Zr₃Rh₄Tl₄ intermetallic in Immm was studied in ML-r2SCAN, where its imaginary dielectric function ε_2(633 nm) equals 23.5.
An interstitial H atom (Hᵢ) in hafnium molybdenum oxide (HfMo₂O₈) in C2/c (defect formation energy minimized over growth conditions) was studied in ML-r2SCAN with HSE06 band edges (remark: further charges may be stable), where its formation energy (charge 0, Fermi level at VBM) equals 1.00 eV.
Within ML-r2SCAN, TaAu₃ intermetallic in I4/mmm is found to have a largest phonon DOS gap of 3 cm^-1.
magnesium niobium lead oxide (MgNb₈Pb₃O₂₄) in C2 was studied in ML-r2SCAN+U, where its elastic stiffness C12 equals 86 GPa.
strontium magnesium lead selenide (SrMg₂Pb₂Se₅) in Cmmm was studied in ML-HSE06, where its predicted E_g (direct) equals 1.61 eV.
Within ML-r2SCAN, K2W2MoO10 in P21/c is found to have a hole DOS effective mass of 9.7 m₀.
Within ML-r2SCAN+rVV10 and r2SCAN, Sr₃Mg₃Zn₃Sb₃As₂P in C2 is found to have a highest piezoelectric harvester figure of merit of 0.72 GPa.
ordered AgGaSe₁.₅S₀.₅ in C2 was studied in ML-r2SCAN+rVV10, where its T_D derived from the average phonon frequency equals 295 K.
Within ML-r2SCAN, ordered Cs₀.₈Na₁.₂Mo₀.₄W₀.₆O₂F₄ in P1̄ is found to have a hole DOS effective mass of 15.5 m₀.
Zr on Nb's site in TiNb2O7 in Pa-3 was studied in ML-r2SCAN, against HSE06's band edges, where its ionization energy of the deepest defect level, measured from the nearer band edge equals 1.15 eV.
Within ML-r2SCAN, Ca4Sn8Ge3Te15 in I4/m is found to have a theoretical density of 5.66 g/cm^3.
sodium holmium sulfide (NaHoS₂) in R3̄m was studied in ML-HSE06, where its real part of the refractive index equals 2.16.
nickel palladium sulfide (NiPdS₂) in Pmmm was studied in ML-r2SCAN, where its mean atomic volume equals 17.6 Å^3/atom.
KSr₂Ca₂P₂I₃ in P2₁/m was studied in ML-r2SCAN+rVV10, where its zero-point energy equals 24.3 meV/atom.
Within ML-r2SCAN, yttrium platinum selenide (Y₂Pt₈Se) in Amm2 is found to have a ρλ along the most favorable axis of 13.3 ×10⁻¹⁶ Ω m².
Within ML-r2SCAN+rVV10, Fm-3m Ir(111) on P6322 BaAl2O4(0001) is found to have an interfacial dipole of 1.60 eV.
Within ML-r2SCAN, Ca₂InGa₂AgIr₄ in P4̄m2 is found to have a 700–1350 nm absorption cross section per volume of a sphere in water in the small-particle limit of 4.69 μm²/μm³.
Within ML-r2SCAN+rVV10 with HSE06 band edges, P63/mmc C(0001) on Fm-3m Rb2TeCl6(111) (remark: this method failed a lab check) is found to have a Schottky barrier height for holes of 2.04 eV.
Within ML-r2SCAN+rVV10, C₂₂H₃₀Bi₁₂SnO₈ in P1̄ is found to have a magnetic moment per atom of 0.000 Bohr magnetons per atom.
Within ML-r2SCAN, Co₅NiPd₆ intermetallic in Immm is found to have a D(E_F) of 0.71 per eV per atom.
RaFe₂OTe₃ in Pmc2₁ was studied in ML-r2SCAN, where its atomisation energy per atom equals 3.90 eV/atom.
Y₃Au₂Al₉ intermetallic in Immm was studied in ML-r2SCAN, where its elastic stiffness C13 equals 52 GPa.
Within ML-r2SCAN, KAl₅ intermetallic in P321 is found to have a real part of the dielectric constant at a wavelength of 633 nm of -13.2.
Within ML-r2SCAN+rVV10, hafnium cobalt selenide (HfCo₃Se₈) in C2/m is found to have an interband part of Im ε(ω) at a photon energy of 0.75 eV of 21.6.
Within ML-r2SCAN, yttrium iron boride (YFe₄B) in P6/mmm is found to have a largest principal plasma frequency of 4.02 eV.
Within ML-r2SCAN, Sc2HfPd5 in Pbam is found to have a CIELAB lightness L* of 73.4.
Within ML-r2SCAN, In₄Cu₃Zn intermetallic in P4/mmm is found to have an elastic stiffness C11 of 103 GPa.
La2Ru3 in Fdd2 was studied in ML-r2SCAN, where its interband part of Im ε(ω) at a photon energy of 1.25 eV equals 39.4.
Within ML-r2SCAN+rVV10, orthorhombic NiGe(001) on a tetragonal TeO₂(110) substrate, lattice match 3 is found to have a shortest interatomic distance across the interface of 1.81 Å.
Sr₃SbBO₃ in P6₃/mmc (temp. 300 K) was studied in ML-r2SCAN, where its coherence contribution to lattice thermal conductivity in percent equals 6.0.
Sr₁₀In₃Sn₃ intermetallic in R3̄m was studied in ML-r2SCAN, where its E_form (SOC) equals -0.59 eV/atom.
Mn₃Au intermetallic in Pm3̄m was studied in ML-r2SCAN, where its first moment of the normalized phonon density of states equals 153 cm^-1.